- Cu2Co3O5 (P-3m1): ML-r2SCAN+U shear modulus G 58 GPa
- tetragonal Ag1 N1 Rh1 Sr2 (P4/mmm, no. 123): ML-DFT (r2SCAN) shear modulus G 35.2 GPa
- orthorhombic In3 Ni1 P2 (Pmc2$_{1}$, no. 26): ML-DFT (r2SCAN) shear modulus G 29.6 GPa
- orthorhombic Ba1 Cd1 S2 (Pna2$_{1}$, no. 33): ML-DFT (r2SCAN) shear modulus G 11.5 GPa
- monoclinic Co1 Ni2 Pt2 (C2/m, no. 12): ML-r2SCAN+rVV10 shear modulus G 97 GPa
- tetragonal Fe1 Hf2 N27 Ti25 (I4$_{1}$md, no. 109): ML-DFT (r2SCAN) shear modulus G 190 GPa
- tetragonal Ag4 In1 Mg2 Sn3 (P$\bar{4}$m2, no. 115): ML-DFT (r2SCAN) shear modulus G 14.3 GPa
- Al2ZrN2 (P-3m1): ML-r2SCAN+D4 shear modulus G 85 GPa